Rough figures, taken from calculations and perturbed at random.

Note on In interstitial migration in ZnO (q = +3) (remark: r2SCAN's barrier changed by +0.34 eV from the smaller supercell to the larger, so it may not be converged in the cell's size): 2D migration barrier in the (0 0 1) plane with approximate r2SCAN meta-GGA is 1.54 eV.
Within approximate r2SCAN meta-GGA, the upper limit of the migration energy for three-dimensional diffusion for diffusion of Si-site Sn via Si vacancies in SiC (P6<sub>3</sub>mc, 4H, q = -2, unpaired electrons: 2) comes to about 3.92 eV.
The approximate HSE06 hybrid DFT value of the partitioning energy (bulk Ge minus bulk Si) for an interfacial Sn_Ge or Sn_Si defect in the Ge/Si(110) heterostructure (sheet concentration of 1.59×10¹⁴ atoms/cm²) is 0.05 eV.
For the interface of Hg<sub>0.0625</sub>Cd<sub>0.9375</sub>S<sub>0.75</sub>Se<sub>0.25</sub> with Hg<sub>0.125</sub>Mg<sub>0.875</sub>S<sub>0.5625</sub>Se<sub>0.4375</sub> on InP(001), we find the approximate HSE06+SOC electron barrier from Hg<sub>0.0625</sub>Cd<sub>0.9375</sub>S<sub>0.75</sub>Se<sub>0.25</sub> into Hg<sub>0.125</sub>Mg<sub>0.875</sub>S<sub>0.5625</sub>Se<sub>0.4375</sub> to be 0.87 eV.
Approximate HSE06 hybrid DFT predicts the metastable (5+/6+) transition level below the conduction band for a nearest-neighbor O<sub>i</sub>–S<sub>O</sub> pair in monoclinic HfO<sub>2</sub> (P2<sub>1</sub>/c) (remark: S_O–O_i(+6) has rearranged away from the named sites; S_O–O_i(+6) may not be converged) to be about 3.37 eV.
When HfS2 on Bi2Te2Se is treated with approximate r2SCAN+rVV10 with HSE06 band edges, the electron barrier from Bi<sub>2</sub>Te<sub>2</sub>Se into HfS<sub>2</sub> is 0.15 eV.
